Within ML-HSE06 + SOC, the junction between Ge0.96875Si0.03125 and Ge0.5625Si0.4375, pseudomorphic on ZnSe(001) (remark: this method failed a lab check) is found to have an electron barrier from the first layer into the second of -0.17 eV.
Within an ML model of a learned potential, a-Si-Sc-O (cation ratio Si:Sc = 85:15) is found to have a density of 2.33 g/cm³.
amorphous silicon yttrium tantalum aluminum oxide (Si0.55Y0.29Ta0.11Al0.05O1.885) was studied in ML-r2SCAN (remark: a learned potential made the glass), where its formation energy equals -3.18 eV/atom.
Within ML-r2SCAN+rVV10, monolayer PtTe2 on Au(100) is found to have a unrelaxed work of separation of 1.06 J/m².
Within ML-r2SCAN+U, the (10-1) surface of TeMoO6 (space group P21) is found to have an ionization energy of 8.45 eV.
amorphous Co-B-Ga alloy (33 at.% B and 13 at.% Ga, balance Co) was studied in ML-r2SCAN (remark: a learned potential made the glass), where its formation energy equals -0.04 eV/atom.
single-layer antimonene contacted by IrO2(110) was studied in ML-r2SCAN+rVV10 with HSE06 band edges (remark: this method failed a lab check), where its electron barrier equals 0.81 eV.
The (010) facet of AsTe (space group P-1) was studied in ML-r2SCAN+rVV10, where its surface energy equals 0.19 J/m2.
Within ML-r2SCAN with HSE06 band edges, iridium replacing tin in Ag2SrSnS4 (space group I-4) (in the growth that favours it most) (remark: further charges may be stable) is found to have a formation energy with Fermi level in mid gap of 1.99 eV.
Within ML-r2SCAN, crystalline ScTiN2 on amorphous Al2O3 (remark: a learned potential made the glass; this method failed a lab check) is found to have an effective work function of 3.41 eV.
Al4H2SeBr2F6 (space group R-3) was studied in ML-HSE06, where its energy of formation equals -2.42 eV/atom.
Within ML-r2SCAN, AgGeTeO6 (space group C2/c) is found to have a predicted band gap of 0.63 eV.
a-Si0.881C0.119:H (16 at.% H, 2.285 g/cc) was studied in ML-r2SCAN+rVV10 (remark: a learned potential made the glass), where its formation energy equals 0.24 eV/atom.
crystalline Ti3Zn on an amorphous Al2O3 substrate, with 2 interfacial O atoms per nm² was studied in ML-r2SCAN (remark: a learned potential made the glass), where its unrelaxed work of separation equals 3.35 J/m².
Within ML-r2SCAN+rVV10 with HSE06 band edges, a body-centered cubic Mo(110) contact to orthorhombic GeSe(100) (remark: this method failed a lab check) is found to have an electron barrier of 0.38 eV.
PaCa (space group P-6m2) was studied in ML-r2SCAN+rVV10, where its shear modulus equals 23.0 GPa.